Machine-learning estimates, not calculations

When B on Hf's site next to Sc on Hf's site in monoclinic HfO2 (P21/c) is calculated with ML-predicted DFT-HSE06 (remark: shallow levels aren't counted), the donor ionization energy (+/0) is 5.02 eV.
When the ($\mathrm{F_{O}}$–$\mathrm{C_{i}}$) defect complex in monoclinic zirconia (P2$_1$/c) is calculated with ML-estimated DFT-HSE06 (remark: shallow levels aren't counted), the transition level ε(+/-) measured from the VBM is 3.3 eV.